Q: What does ML-r²SCAN give for Hf8Al7GaC14 [P-3m1]?
A: The heat of formation is -0.60 eV per atom.